Estimated by a model fitted to DFT

Within ML-estimated r2SCAN, Te_Ni with a neighbouring V_Ni in Ni (fcc) is found to have a diffusion barrier of 1.37 eV.

Within ML-estimated r2SCAN, S(i) [+2] in zinc-blende InP is found to have a migration barrier of 1.27 eV.

Within surrogate r2SCAN, Cl on As moving with a neighbouring V_As with charge -1 in zinc-blende GaAs is found to have a hopping barrier for long-range diffusion of 2.51 eV.

Ni migration by the interstitial mechanism in ZnSe (space group F-43m) (zinc-blende, charge +2) was studied in ML-estimated r2SCAN, where its activation energy for migration equals 0.53 eV.

Within surrogate r2SCAN, As_O + V_O complex in the +1 charge state in TiO2 (anatase) is found to have a migration barrier of 2.19 eV.

Within ML-r2SCAN, interstitial gold diffusion in YOF (space group R-3m) (rhombohedral, charge +1) is found to have a kinetic barrier to long-range diffusion of 1.39 eV.

S(i)^-2 in BeO (space group P63mc) (wurtzite) was studied in ML-r2SCAN, where its migration enthalpy equals 2.4 eV.

Within estimated r2SCAN, Mn interstitial, q = +1 in Hf0.5Zr0.5O2 in hafnia's polar orthorhombic form, with Hf and Zr in alternate (001) planes is found to have a long-range migration barrier of 2.01 eV.

Vacancy-assisted Fe on C sites (with V_C) with charge 0 in SiC (space group F-43m) (3C) was studied in ML-estimated HSE06, where its migration energy equals 5.15 eV.

Pd interstitial, q = +1 in MgO (rock-salt) was studied in estimated HSE06, where its diffusion barrier equals 0.46 eV.

Within estimated r2SCAN, substitutional Pt on the Ir sublattice diffusing with a Ir vacancy in Ir (fcc) is found to have a migration barrier of 2.57 eV.

Ga_N–V_N pair, q = -1 in Si2N2O (space group Cmc21) (orthorhombic) was studied in surrogate HSE06, where its migration barrier equals 4.41 eV.

B_Cd bound to a nearest-neighbour Cd vacancy in charge state -1 in zinc-blende CdTe was studied in surrogate r2SCAN, where its activation energy for migration equals 2.06 eV.

Within surrogate HSE06, migration of interstitial manganese in Y2O3 (space group Ia-3) (bixbyite, charge +1) is found to have an energy barrier for diffusion (excluding formation) of 0.85 eV.

Within ML-HSE06, La migration by the interstitial mechanism in YF3 (space group Pnma) (orthorhombic, charge +3) is found to have a migration barrier of 1.93 eV.

Be_Zr bound to a nearest-neighbour Zr vacancy, q = -6 in ZrO2 (tetragonal) was studied in surrogate r2SCAN, where its migration barrier equals 2.2 eV.

Zn substituting Si and migrating via a Si vacancy in fluorite-type CoSi2 was studied in ML-r2SCAN, where its migration barrier equals 1.81 eV.

Within ML-r2SCAN, B_N bound to a nearest-neighbour N vacancy in ZrN (space group Fm-3m) (rock-salt) is found to have a kinetic barrier to long-range diffusion of 4.02 eV.

Within surrogate r2SCAN, Nb on Ge moving with a neighbouring V_Ge [-3] in rutile GeO2 is found to have a diffusion barrier of 3.23 eV.

Cobalt migration by the interstitial mechanism in ZnTe (space group F-43m) (zinc-blende, charge +3) was studied in ML-HSE06, where its long-range migration barrier equals 1.07 eV.

Interstitial vanadium diffusion in monoclinic HfO$_2$ (hafnium oxide) (space group P2$_1$/c) (monoclinic, +5 charge state) was studied in ML-predicted r²SCAN, where its migration barrier equals 2.19 eV.

Within ML-predicted r2SCAN, W migration by the interstitial mechanism in LiTaO3 (space group R3c) (rhombohedral, charge +2) is found to have a migration barrier of 2.16 eV.

I(i) in charge state -1 in SiGe (space group F-43m) (ordered zinc-blende) was studied in ML-r2SCAN, where its migration barrier equals 1.29 eV.

Mn_i, q = 0 in bixbyite In2O3 was studied in surrogate HSE06, where its migration barrier equals 0.65 eV.